None of the values below was calculated or measured; each is a machine-learned estimate of what the named method would yield. Some random noise has been added.

When a defect pair in polar orthorhombic HfO2 with Y on the Hf sublattice next to Te on the O sublattice (remark: all defects neutral) is treated with estimated HSE06, the defect-defect binding energy is about 1.1 eV.
Evaluating the association energy (energy released on pairing, with all species neutral) for cubic BN containing the Au_B substitutional defect and F occupying one N site as nearest neighbours with estimated HSE06 gives 4.3 eV.
Checked the estimated HSE06 defect-pair binding energy (all species neutral, positive for attraction) for an interstitial Co atom directly beside the Cr_i defect in zinc-blende BAs and got 1.17 eV.
For a pair of adjacent defects in LaAlO3 (R-3c) comprising an extra Li atom between lattice sites and substitutional S on the O site, the binding energy (neutral pair relative to its separate neutral parts, positive if bound) expected from estimated HSE06 is 0.64 eV.
The predicted neutral binding energy (referenced to the two isolated neutral defects, positive if pairing is favoured) for the Mn_i defect adjacent to H at an interstitial site in monoclinic ZrO2, using estimated HSE06, is 1.4 eV.
With exchange and correlation described by estimated HSE06, the complex binding energy (sum of the two neutral formation energies minus that of the neutral pair) for one Cl atom in place of a host O atom paired with the Ti interstitial at nearest-neighbour distance in MgO (Fm-3m) is 0.33 eV.
System: a pair of adjacent defects in Y2O3 (Ia-3) comprising one Mn atom in an interstitial position and an extra Sc atom between lattice sites; functional: estimated HSE06; neutral-state binding energy: 0.7 eV.
[estimated HSE06] The pairwise binding energy for a defect pair in In0.5Ga0.5As, with In and Ga in alternate (001) planes (the real alloy is mostly random) with Au at an interstitial site next to a single Ti interstitial (remark: all defects neutral) is 0.72 eV.
The estimated HSE06 functional places the pairing energy (isolated neutral defects minus neutral pair, positive if bound) for the 1NN complex of Zr at a site normally held by Sn with the Na interstitial in rutile SnO2 at 0.5 eV.
Property: neutral-pair binding energy (positive when the pair is more stable than its separate neutral parts); system: the Ta interstitial and interstitial Hf in adjacent positions in the ZnSe (F-43m) lattice; estimated HSE06 value: 2.0 eV.
